{"compound": "Mg3P14", "space_group": "P2_1/c", "system": "(010) surface plane", "method": "ML-r2SCAN meta-GGA", "E − E_VBM of occupied surface states [eV]": 0.194}
{"compound": "CaFe2O(ScO3)2", "space_group": "R32", "system": "(10-14) surface", "method": "ML-r2SCAN+U", "E − E_VBM of occupied surface states [eV]": 0.307}
{"compound": "Tl2ZnSiTe5", "space_group": "C2/c", "system": "(010) surface", "method": "ML-r2SCAN meta-GGA", "E − E_VBM of occupied surface states [eV]": 0.126}
{"compound": "MgBeSe2", "space_group": "I-42d", "system": "(101) surface plane", "method": "ML-r2SCAN+rVV10", "E − E_VBM of occupied surface states [eV]": 1.10}
{"compound": "CaScAgSeS2", "space_group": "Cmcm", "system": "(010) surface plane", "method": "ML-r2SCAN+rVV10", "E − E_VBM of occupied surface states [eV]": 0.273}
{"compound": "Ga2TiO5", "space_group": "C2/c", "system": "(11-2) surface plane", "method": "ML-r2SCAN+U", "E − E_VBM of occupied surface states [eV]": 0.285}
{"compound": "RbTl2NbO4", "space_group": "Imm2", "system": "(010) surface plane", "method": "ML-r2SCAN meta-GGA", "E − E_VBM of occupied surface states [eV]": 0.167}
{"compound": "Sr3Nd4O9", "space_group": "R3", "system": "(10-11) surface plane", "method": "ML-r2SCAN meta-GGA", "E − E_VBM of occupied surface states [eV]": 0.348}
{"compound": "MgMnO2", "space_group": "P-1", "system": "(102) surface plane", "method": "ML-r2SCAN meta-GGA", "E − E_VBM of occupied surface states [eV]": 0.177}
{"compound": "PrAs3O9", "space_group": "C222_1", "system": "(111) surface plane", "method": "ML-r2SCAN meta-GGA", "E − E_VBM of occupied surface states [eV]": 0.79}
{"compound": "Ra2CoMoO6", "space_group": "Fm-3m", "system": "(111) surface plane", "method": "ML-r2SCAN+U", "E − E_VBM of occupied surface states [eV]": 0.147}
{"compound": "BaMnF6", "space_group": "I-4", "system": "(001) surface plane", "method": "ML-r2SCAN+U", "E − E_VBM of occupied surface states [eV]": 0.400}